Estimated by a model fitted to DFT

Task: estimate the surrogate r²SCAN+rVV10 result for the CaMg2As2 (0001)/hexagonal ZnS (0001)A [4H polytype] interface.
Answer: work of separation 0.5 J/m2